Machine-learning estimates, not calculations

1. monoclinic HfO2, As in place of one O atom paired with an O_i interstitial: estimated HSE06 binding energy of the complex formed via As_O(+1) + O_i(0) → As_O–O_i(+1) 3.67 eV
2. 4H-SiC, Cr_i interstitial beside a Ga_C substitution: ML-predicted HSE06 binding energy (positive if they attract) (Fermi level at the conduction band's bottom) 0.28 eV